non-crystalline 33.3Al₂O₃–41.3SiO₂–25.3HfO₂ (mol%) by ML-r2SCAN with HSE06's shift (remark: a learned potential made the glass; this method failed a lab check) -> estimated Tauc gap 6.10 eV
PAu₂ (space group P6/mmm) by ML-r2SCAN+rVV10 -> bulk modulus 127 GPa
RhGa on top of AlGaN₂(0001) by ML-r2SCAN with HSE06 band edges (remark: this method failed a lab check) -> electron barrier 1.68 eV
P21/m ZrTe3(001) on Fm-3m CaF2(111) by ML-r2SCAN+rVV10 (remark: this method failed a lab check) -> work of separation 0.26 J/m²